A fitted model's guesses (not simulated directly):

ML-r²SCAN+rVV10 run on a-TaYSrON (25.9 at.% Ta, 3.1 at.% Y, 1.9 at.% Sr, 65 at.% O and 4.1 at.% N) (remark: a learned potential made the glass) finished: mass density ρm = 7.49 g/cm^3